Predictions of a model fitted to DFT for materials that may not exist (not simulated directly):

With ML-r2SCAN+rVV10, we obtain for Sn2Ni2NbHf (R3m) a mean lattice thermal conductivity with one isotope of each element at 300 K by the Boltzmann equation in r2SCAN of 11.7 W/(m K).

Calculations on SnTl2Mn2F11 (R3m) with ML-r2SCAN+U yield a formation energy of -2.68 eV/atom.

Calculations on the a-GeO2/InGaP2 insulator-semiconductor interface with ML-r2SCAN with hybrid band edges, after melting in r2SCAN (remark: this method failed a lab check) yield an electron barrier of 1.00 eV.

With ML-r2SCAN meta-GGA, we obtain for a neutral O vacancy (V_{O}) in Fe2AlNa4O10 (Amm2) (oxygen chemical potential at its upper limit) a formation energy of 0.00 eV.

With ML-r2SCAN meta-GGA, we obtain for non-crystalline Si20.6Al9.8Ge4.5O65 (remark: a learned potential made the glass) a static dielectric constant of 4.87.

Calculations on V/Pd site exchange in Pd9V7 (I4/mmm) (charge: 0) with ML-r2SCAN meta-GGA yield an energy to exchange two nearby atoms of 0.48 eV.

Calculations on the (211) AuYb2 surface (Pnma) with ML-r2SCAN meta-GGA yield a work function of 3.01 eV.

Calculations on Zr2Ni2Cu (Immm) with ML-r2SCAN+rVV10 yield a bulk modulus of 160 GPa.

Calculations on the (101) Ag7Pd5 surface (C2/m) with ML-r2SCAN meta-GGA yield a work function of 4.73 eV.

Calculations on SnHfCa2N4 (P2/m) with ML-r2SCAN meta-GGA yield an electronic permittivity of 7.19.

Calculations on Ac3Ge2S (P-3m1) with ML-r2SCAN meta-GGA yield a plasma energy in r2SCAN of 2.37 eV.

Calculations on the (11-20) Ga3Ba3N5 surface (R-3c) with ML-r2SCAN meta-GGA yield a surface energy of 0.73 J/m2.

With ML-r2SCAN with HSE06 band edges, we obtain for a Se dopant on a Sb site (Se_{Sb}) in GaPt2Zr2Sb (I-42d) (defect formation energy minimized over growth conditions) (remark: further charges may be stable) a formation energy with Fermi level in mid gap of 1.32 eV.

Calculations on MgS0.3125Te0.6875/Zn0.3125Mg0.6875Te on In0.75Al0.25As0.3125P0.125Sb0.5625(110) with ML-HSE06 + spin-orbit coupling (remark: this method failed a lab check) yield a hole barrier from the first layer into the second of -0.43 eV.

With ML-r2SCAN meta-GGA, we obtain for HfNiBCo (I4/mmm) a shear modulus of 110 GPa.

Calculations on Cu3Ba6N5 (P42mc) with ML-HSE06 hybrid DFT yield a predicted band gap of 1.20 eV.